Estimates, from a fitted model

compound | ML-estimated second-order elastic constant C44 [GPa]
NdIO (space group P4/nmm) = 14.9
Ca0.01Be0.01Mn0.98Si0.08C0.92O3 = 43.7
Li₂TeH₆ = 8.8
Pd₄Ga = 74
OBr₂ = 5.8
Ce₀.₉Ca₀.₁Sb = 21.2
CdSe₀.₈O₀.₂ = 15.9
Mn₆Li₃As₄P = 34.1
Ta₀.₇Mn₂.₃ = 108
YLiRb₂P₂O₈ = 31.1
Mn₂.₄₃Fe₀.₄₇Ca₀.₁₂Al₁.₇₈₂La₀.₁₉₈Si₃O₁₂ = 92
Cu₂.₆₅₄₃Ag₀.₂₉₄₉Al₀.₉₀₈₈Be₀.₁₄₂ = 70
PbMg₀.₂Nb₀.₈O₃ = 57
Nb₀.₂Mn₀.₈ = 95
Tm₀.₇₅Lu₀.₂₅ = 28.9
Sc₂BAs₃ = 30.2
Nb₀.₉₉Ta₀.₀₁C₀.₉₃ = 186
TiGeO₄ = 89
Mn₃Gd₂Si₃O₁₂ = 58
FeTiSi₃ = 104
Mo₃Sb₄.₆₂Te₂.₃₈ = 73
Nb₀.₄Mo₀.₆ (space group Im-3m) = 72
YRhB₂O₆ = 82
K0.19Bi1.81O3 = 24.6